Crystal & Space group & Case & Method & Remark & Result \\
\hline
NiGe (101) (Pnma) grown on CaHI (001) (P4/nmm) & - & - & ML-r²SCAN+rVV10 & this method failed a lab check & work of interfacial separation 0.34 J m⁻² \\
Pm-3m YB6(110) on P-31m SrSb2O6(10-12) & - & - & ML-r²SCAN+rVV10 with HSE06 band edges & this method failed a lab check & φBn 0.45 eV \\
monoclinic Ba3AlN3 & P21/c, no. 14 & barium on the aluminum site, defect formation energy minimized over growth conditions & ML-r²SCAN with HSE06 band edges & further charges may be stable & formation energy with the Fermi level at midgap 2.98 eV \\
Mg4IrO6 & R-3c & (11-20) surface & an ML model of the study of adsorption in HSE06 (starting from r²SCAN's structures) & - & ΔE_ads(OH) at the HSE06 level 0.31 eV \\
triclinic Sr2Fe4AsP3O14 & P-1, no. 2 & - & ML-r²SCAN & without LO-TO splitting & highest-frequency Γ mode without LO–TO splitting 1100 cm-1 \\
Ge0.68Ta0.32O1.85N0.21 glass & - & - & ML-HSE & a learned potential made the glass & estimated bandgap with tail states 4.04 eV \\
amorphous Al0.5B0.5O0.33N0.78 on Si & - & - & ML-r²SCAN with hybrid band edges & a learned potential made the glass; this method failed a lab check & ΔEc (Al0.5B0.5O0.33N0.78 relative to Si) 1.77 eV \\
tetragonal copper aluminum ditelluride (CuAlTe2) & P-4m2, no. 115 & - & ML-r²SCAN and r²SCAN+rVV10 & - & high-frequency dielectric constant 8.5 \\